# Output of a DFT surrogate for real and hypothetical materials

When cubic NdZn(100) on top of cubic PoO<sub>2</sub>(111) is calculated with ML-r²SCAN+rVV10 with HSE06 band edges (remark: this method failed a lab check; 4f levels left out), the Φ<sub>Bn</sub> is -0.30 eV.
When monoclinic Ta<sub>2</sub>Se<sub>3</sub>(10-1) on top of cubic GeTe(110) is calculated with ML-r²SCAN+rVV10 with HSE06 band edges (remark: this method failed a lab check), the Φ<sub>Bn</sub> is 0.33 eV.
When hexagonal MoN(10-10) on top of orthorhombic SrBi<sub>2</sub>Ta<sub>2</sub>O<sub>9</sub>(100) is calculated with ML-r²SCAN+rVV10 with HSE06 band edges (remark: this method failed a lab check), the Φ<sub>Bn</sub> is 0.72 eV.
When TiN(100) deposited on BaSnF6(01-12) is calculated with ML-r²SCAN+rVV10 with HSE06 band edges (remark: this method failed a lab check), the Φ<sub>Bn</sub> is 0.80 eV.
We ran ML-r²SCAN+rVV10 with HSE06 band edges on tetragonal TiAl<sub>3</sub>(001) on top of cubic Ca<sub>2</sub>Nb<sub>2</sub>O<sub>7</sub>(110) (remark: this method failed a lab check) and found that its Φ<sub>Bn</sub> is 0.48 eV.
When cubic SrTl(110) on top of trigonal PdSe<sub>2</sub>(0001) is calculated with ML-r²SCAN+rVV10 with HSE06 band edges (remark: this method failed a lab check), the Φ<sub>Bn</sub> is 0.37 eV.
We ran ML-r²SCAN+rVV10 with HSE06 band edges on P42/mnm RuO2(110) on Ibam Ba2ZnBi2(010) (remark: this method failed a lab check) and found that its Φ<sub>Bn</sub> is 0.38 eV.
We ran ML-r²SCAN+rVV10 with HSE06 band edges on hexagonal Ti<sub>3</sub>Al(0001) on top of tetragonal MgF<sub>2</sub>(101) (remark: this method failed a lab check) and found that its Φ<sub>Bn</sub> is 2.57 eV.
We ran ML-r²SCAN+rVV10 with HSE06 band edges on tetragonal VNi<sub>3</sub>(101) on top of tetragonal MgGeP<sub>2</sub>(100) (remark: this method failed a lab check) and found that its Φ<sub>Bn</sub> is 1.10 eV.
We ran ML-r²SCAN+rVV10 with HSE06 band edges on W(111) [Im-3m] on top of trigonal Ag<sub>2</sub>BaS<sub>2</sub>(0001) (remark: this method failed a lab check) and found that its Φ<sub>Bn</sub> is -0.02 eV.
We ran ML-r²SCAN+rVV10 with HSE06 band edges on cubic ThP(100) on top of tetragonal BaWO<sub>4</sub>(112), coincidence cell 4 (remark: this method failed a lab check) and found that its Φ<sub>Bn</sub> is 0.87 eV.
When orthorhombic Ti<sub>6</sub>Ge<sub>5</sub>(110) on top of monoclinic YTaO<sub>4</sub>(010) is calculated with ML-r²SCAN+rVV10 with HSE06 band edges (remark: this method failed a lab check), the Φ<sub>Bn</sub> is 0.92 eV.